Machine-learning estimates, not calculations

| crystal | space group | system | method | remark | result |
|---|---|---|---|---|---|
| polar orthorhombic HfO2 | - | S_O-Sn_Hf complex | ML-HSE06 | shallow levels aren't counted | transition level above valence band (+4/+2) 1.47 eV |
| alpha-quartz SiO2 | P3221 | V_Si vacancy next to a Cu interstitial | ML-predicted HSE06 | shallow levels aren't counted | transition level above valence band (-1/-2) 5.02 eV |